Surrogate-model predictions

Ni(001) on NbSi2(0001) / ML-estimated r²SCAN+rVV10 (remark: this method has passed no lab check, and failed one on pairs that react) / work of separation W_sep: 5.04 J/m2
P63/mmc GaS(0001) on R-3m CdCN2(11-20) / ML-estimated r²SCAN+rVV10 / work of separation W_sep: 0.36 J/m2